Estimated by a model fitted to DFT

α-Al2O3 (R-3c), C on O's site next to interstitial Cu by ML-predicted HSE06 => pair binding energy for neutral pair from neutral constituents (positive means attraction) 5.65 eV
anatase titania, Si_i diffusion, charge state 0 by ML-predicted HSE06 => migration barrier 1.25 eV
m-zirconium oxide, B_Zr-Ge_Zr associate by estimated HSE06 => pair binding energy for neutral pair from neutral constituents (positive means attraction) 0.59 eV
α-quartz SiO2 (P3221), Na on Si's site next to interstitial C by ML-predicted HSE06 => pair binding energy for EF at the CBM (positive means attraction) -2.82 eV
orthorhombic hafnium dioxide (HfO2) (No. 29), C_O-W_Hf associate by ML-predicted HSE06 (remark: shallow levels aren't counted) => E(6-/8-) - E_VBM 6.02 eV
β-Ga2O3 (C2/m), Sc on Ga's site next to a vacancy of O by ML-estimated HSE06 => pair binding energy for Sc_Ga^{0} + V_O^{2+} → (Sc_Ga–V_O)^{2+} (positive means attraction) -0.09 eV
argutite (germanium oxide), Hf_Ge-Lu_Ge associate by estimated HSE06 => pair binding energy for neutral pair from neutral constituents (positive means attraction) 0.19 eV
cubic Sc2O3 (Ia-3), Zr on Sc's site next to interstitial Fe by ML-estimated HSE06 => pair binding energy for neutral pair from neutral constituents (positive means attraction) 0.49 eV
CuAu-type In0.5Ga0.5As, Ca_Ga-W_In associate, an ordered alloy by ML-predicted HSE06 (remark: shallow levels aren't counted) => E(+/0) - E_VBM 0.47 eV
bixbyite In2O3 (Ia-3), Mg on In's site next to Nb on In's site by ML-HSE06 (remark: shallow levels aren't counted) => E(2+/+) - E_VBM 0.14 eV
sinoite (disilicon dinitride oxide), Na_Si-Zn_Si associate by ML-HSE06 => pair binding energy for Na_Si^{0} + Zn_Si^{-} → (Na_Si–Zn_Si)^{-} (positive means attraction) 1.15 eV
4H-carborundum (No. 186), Se_C-Li_i associate by surrogate HSE06 => pair binding energy for Se_C^{0} + Li_i^{+} + e⁻ → (Se_C–Li_i)^{0} (positive means attraction) 0.97 eV
C-type yttrium(III) oxide, In_Y-H_i associate by estimated HSE06 (remark: shallow levels aren't counted) => E_CBM - E(+/-) 2.13 eV
zinc-blende cadmium(II) telluride, B_i diffusion, charge state 0 by ML-estimated r2SCAN => migration barrier 0.71 eV
zinc-blende ZnSe (No. 216), Ag_Zn-Li_i associate by estimated HSE06 => pair binding energy for Ag_Zn^{-} + Li_i^{+} → (Ag_Zn–Li_i)^{0} (positive means attraction) 0.62 eV
tetragonal hafnium orthosilicate (HfSiO4) (No. 141), La_Hf-F_i associate by ML-predicted HSE06 (remark: shallow levels aren't counted) => E(-/2-) - E_VBM 2.05 eV